Values estimated by a neural network (not simulated directly)

[ML-DD-RSH-CAM] monoclinic C₅H₄CaN₂O₅ (P2₁/c), Cl substitutional on O (Cl_O) (remark: further charges may be stable): transition level above valence band (+1/0) = 3.75 eV
[ML-DFT (r2SCAN)] amorphous S62Y38 oxide (remark: a learned potential made the glass): static dielectric constant = 8.2
[ML-DFT (r2SCAN)] (010)-oriented orthorhombic Ti₃IrN surface (Cmcm): surface energy = 2.43 J/m²
[ML-DFT (r2SCAN)] a-HfO₂ with a W₃Pd overlayer (remark: a learned potential made the glass): unrelaxed work of separation = 2.26 J/m²
[ML-DFT (r2SCAN)] amorphous Fe-Si-B (17 at.% Si and 12 at.% B, balance Fe) (remark: a learned potential made the glass; the modulus is about 15% above a fully relaxed glass's): Young's modulus = 168 GPa
[ML-DFT (r2SCAN)] (010)-oriented monoclinic GaGe₃C₃N surface (Pm): ionization potential = 5.21 eV
[ML-r2SCAN+rVV10] amorphous S-Sb-Ge (37 at.% Sb and 18 at.% Ge, balance S) (remark: a learned potential made the glass): formation energy = -0.13 eV/atom
[ML-r2SCAN+rVV10 with HSE06 band edges] I4/mmm HfH2(112) on Cmc21 Si2N2O(110) (remark: this method failed a lab check): electron barrier = 3.45 eV
[ML-r2SCAN+rVV10] Fm-3m NaI(100) on P63/mmc GaS(0001) (remark: this method failed a lab check): work of separation = 0.18 J/m²
[ML-DFT-PBEsol] cubic CaHf₈Zr₁₂Mg₆N₂₇ (Fm3̄m), neutral N vacancy (V_N), N-rich: defect formation energy = 3.29 eV
[ML-r2SCAN+rVV10 with HSE06 band edges] PbS(111) on a tetragonal BaTiO₃(110) substrate: valence offset (film less substrate) = 2.85 eV
[ML-r2SCAN+rVV10] amorphous TiGeCaON (17.9 at.% Ti, 15 at.% Ge, 2.9 at.% Ca, 55.2 at.% O and 9 at.% N) (remark: a learned potential made the glass): Young's modulus = 100 GPa
[ML-hybrid DFT (HSE06)] cubic RbNaGe₂Te₃ (P2₁3): predicted band gap = 2.06 eV
[ML-DFT (r2SCAN)] tetragonal NaAuCl₄ (I4/mcm) (remark: without LO-TO splitting): top optical phonon = 350 cm⁻¹
[an ML model of a dielectric-dependent hybrid with spin–orbit coupling] interface of PbSnO₃ with Ba₀.₅Sr₀.₅Hf₀.₇₅Ti₀.₂₅O₃, (001) orientation, at the in-plane lattice constant of SrZrO₃ (remark: this method failed a lab check): hole barrier from the first layer into the second = 0.70 eV
[ML-DFT (r2SCAN)] Nd6Mg3PbSe14 (P3), (0001) surface: surface energy = 0.52 J/m²
[ML-DFT (r2SCAN)] Mg2RhIn (P63/mmc): bulk modulus = 82 GPa
[ML-r2SCAN+rVV10] orthorhombic BaSrZnSe₃ (Pnma) (remark: without LO-TO splitting): top optical phonon = 223 cm⁻¹
[ML-hybrid DFT (HSE06)] orthorhombic SrAgAsO₄ (Cmcm), C substitutional on O (C_O) (remark: further charges may be stable): transition level above valence band (+1/0) = 1.83 eV
[ML-DFT (r2SCAN)] triclinic Zn₆Ni (P1̄): predicted band gap = 0.00 eV
[ML-HSE06 with spin–orbit coupling] interface of In₀.₂₅Ga₀.₇₅As₀.₃₇₅P₀.₆₂₅ with In₀.₄₃₇₅Al₀.₅₆₂₅As₀.₂₅P₀.₇₅, (001) orientation, at the in-plane lattice constant of GaAs (remark: this method failed a lab check): hole barrier from the first layer into the second = 0.37 eV
[ML-hybrid DFT (HSE06)] ZnHg3Te4 (P-43m): electronic permittivity = 10.8
[ML-r2SCAN+rVV10] film of MgAg(100) on Bi₂MoO₆(110) (remark: this method failed a lab check): work of separation = 1.77 J/m²
[ML-r2SCAN+rVV10] AgPbInCl6 (P-31c): hole mass = 1.98 m_e